Surrogate-model predictions

{"compound": "wurtzite AlN", "system": "Se on N's site next to a vacancy of Al", "method": "surrogate HSE06", "binding energy when E_F lies at the conduction band's bottom [eV]": 3.18}
{"compound": "beta-silicon carbide", "system": "substitutional Hf on the C site adjacent to substitutional vanadium on the Si site", "method": "ML-HSE", "binding energy ((Hf_C–vanadium_Si)[+1] from Hf_C[+1] + vanadium_Si[0], isolated defects minus complex) [eV]": 1.52}
{"compound": "monoclinic HfO2", "system": "N on O's site next to a vacancy of O", "method": "surrogate HSE06", "charge-conserving binding energy for N_O(-1) + v_O(+1) → N_O–v_O(0) [eV]": 0.44}
{"compound": "Si-I", "system": "1NN complex of interstitial Cr with the Bi_Si substitutional defect", "method": "ML-predicted HSE06", "remark": "shallow levels aren't counted", "transition level above valence band (+2/+1) [eV]": 0.53}